Surrogate-model predictions

Q: What does ML-r2SCAN+rVV10 give for I4/m Ba₂CaWO₆(110) covered by P4/nmm ThOSe(001)?
A: The work of separation per unit area is 0.6 J/m².

Q: What does ML-r2SCAN+rVV10 give for I-42d ZnSiAs₂(100) covered by P4/mmm MnGa(001) (remark: this method failed a lab check: work of separation)?
A: The work of separation per unit area is 2.2 J/m².

Q: What does ML-r2SCAN+rVV10 give for I4/mmm Ba₄Sb₂O(101) covered by Pm-3m TbMg(111) (remark: this method failed a lab check: work of separation)?
A: The work of separation per unit area is 1.2 J/m².

Task: estimate the ML-r2SCAN+rVV10 result for Pm-3m TaIr3(100) on F-43m InAs(100) (remark: this method failed a lab check: work of separation).
Answer: work of separation per unit area 3.3 J/m²

Q: What does ML-r2SCAN+rVV10 give for Fm-3m PtIn2(111) on P42/mnm RuO2(100)?
A: The work of separation per unit area is 1.2 J/m².

Task: estimate the ML-r2SCAN+rVV10 result for C2/c ZrMo₂O₈(001) covered by Fm-3m Rh₂P(110) (remark: this method failed a lab check: work of separation).
Answer: work of separation per unit area 0.9 J/m²

Q: What does ML-r2SCAN+rVV10 give for P6₃/mmc V₂AlC(0001) covered by Pm-3n Nb₃Ge(110)?
A: The work of separation per unit area is 4.4 J/m².

Q: What does ML-r2SCAN+rVV10 give for P6/mmm YCu5(10-10) on Pm-3n Mo3Si(100)?
A: The work of separation per unit area is 3.5 J/m².

Q: What does ML-r2SCAN+rVV10 give for Pm-3m Cu3Au(110) on I-42d CuAlTe2(110) (remark: this method failed a lab check: work of separation)?
A: The work of separation per unit area is 1.4 J/m².

Q: What does ML-r2SCAN+rVV10 give for P4/nmm InBi(001) covered by Pnma TiSi(210)?
A: The work of separation per unit area is 0.9 J/m².

Q: What does ML-r2SCAN+rVV10 give for P2₁/c Pt₅Se₄(001) covered by P-6m2 MoC(11-20)?
A: The work of separation per unit area is 2.3 J/m².

Q: What does ML-r2SCAN+rVV10 give for Fm-3m Cu(111) on P-4m2 InGaP2(100) [zincblende (110)] (remark: this method failed a lab check: work of separation)?
A: The work of separation per unit area is 1.8 J/m².

Q: What does ML-r2SCAN+rVV10 give for P63/mmc Tc(0001) on Pnma IrGe(001)?
A: The work of separation per unit area is 3.7 J/m².

Task: estimate the ML-r2SCAN+rVV10 result for P4₂/mnm SnO₂(101) covered by Pm-3m YbPd(111) (remark: this method failed a lab check: work of separation).
Answer: work of separation per unit area 2.3 J/m²

Task: estimate the ML-r2SCAN+rVV10 result for Pm-3m LiTl(110) covered by I4/mcm Fe₂B(001).
Answer: work of separation per unit area 2.1 J/m²

Task: estimate the ML-r2SCAN+rVV10 result for Pm-3m CoAl(110) covered by Pm-3n V₃Si(100).
Answer: work of separation per unit area 4.1 J/m²